At the ML-r2SCAN+rVV10 level, amorphous B59Ga41 oxide (remark: a learned potential made the glass) shows a mean number of nearest neighbours around a cation of 3.70. At the ML-r²SCAN level, CaYCu2Si2 in P-3m1 shows a longitudinal sound velocity of 5.70 km s⁻¹. According to ML-r2SCAN+SOC, C4H12N2O13Ba2 in P-1 has a r2SCAN Eg w/ SOC of 3.70 eV. At the ML-r²SCAN level, LaZnInBi2 in R-3m shows a cell volume per atom of 31.7 A^3/atom.